Learned estimates of DFT results for real and hypothetical materials (not simulated directly).

Calculations on the neutral V_U defect in double perovskite UMgBa2O6 (uranium chemical potential at its upper limit) with ML-r2SCAN meta-GGA yield a formation energy of 16.02 eV.
Calculations on the magnesium arsenide(0001) surface (No. 164) (from the bulk band edges) with ML-r2SCAN meta-GGA yield an ionization potential of 3.67 eV.